Predictions of a model fitted to DFT for known or invented materials (not first-principles results)

ML-r²SCAN run on tetragonal Ca2GeSi in P4/mmm, tetragonal finished: volume = 24 Å³/atom